Surrogate-model predictions

Task: estimate the ML-DFT-HSE06 result for a pair made of a Hf vacancy and Be on the Hf site in monoclinic hafnium dioxide.
Answer: association energy (energy cost of separating the pair) for Be_Hf^× + V_Hf^× -> (Be_Hf-V_Hf)^× 1.62 eV

Q: What does ML-DFT-HSE06 give for a pair made of an interstitial Cl atom and S on the O site in monoclinic gallia?
A: The association energy (energy cost of separating the pair) for S_O^× + Cl_i^• -> (S_O-Cl_i)^• is 0.29 eV.

Task: estimate the surrogate DFT-HSE06 result for a pair made of an interstitial F atom and Mg on the Al site in sapphire (aluminium oxide).
Answer: association energy (energy cost of separating the pair) for Mg_Al′ + F_i′ -> (Mg_Al-F_i)′′ -0.1 eV